Output of a DFT surrogate for known or invented materials (not first-principles results)

Within ML-r2SCAN shifted to the HSE06 gap, tetragonal Pa<sub>2</sub>RaK<sub>2</sub>O<sub>7</sub> (I4/mmm, no. 139) is found to have an efficiency of an ideal solar cell 0.5 μm thick by direct absorption of 0.0 %.
Within ML-DFT (r2SCAN), MgMo3Te4 (P-1) (at 300 K) is found to have a lattice thermal conductivity of 1.65 W/(m K).